Estimated by a model fitted to DFT

When a Ni3B (001)/NiSb (10-10) junction is calculated with ML-estimated r2SCAN+rVV10, the W_sep is 2.97 J/m2.

When Pm-3m VTc(110) on Pbcn V2C(110) is calculated with ML-estimated r2SCAN+rVV10, the W_sep is 5.06 J/m2.